Surrogate-model predictions

ML-predicted r²SCAN+rVV10 gives trigonal SrSb2O6(10-12) on top of cubic KF(100) a work of separation of 0.57 J m⁻².
ML-predicted r²SCAN+rVV10 gives hexagonal MgB2(0001) on top of hexagonal LaZn5(0001) a work of separation of 4.16 J m⁻².
ML-predicted r²SCAN+rVV10 gives hexagonal V2AlC(0001) on top of monoclinic Zn2V2O7(110) (remark: this method failed a lab check: work of separation) a work of separation of 3.29 J m⁻².
ML-predicted r²SCAN+rVV10 gives Im-3m W(100) on R-3c TeO3(01-12) (remark: this method failed a lab check: work of separation) a work of separation of 6.95 J m⁻².
ML-predicted r²SCAN+rVV10 gives Pm-3n Nb3Pt(111) on I4/mcm CoSn2(100) a work of separation of 3.25 J m⁻².
ML-predicted r²SCAN+rVV10 predicts that I4/mmm K2MgH4(001) on P4/nmm LaOBr(001) has a work of separation of 0.21 J m⁻².
ML-predicted r²SCAN+rVV10 predicts that P63/mmc Ru(10-10) on Fm-3m ScSe(100) has a work of separation of 2.66 J m⁻².
ML-predicted r²SCAN+rVV10 predicts that rhombohedral NiS(11-20) on top of cubic Cu(110) has a work of separation of 2.21 J m⁻².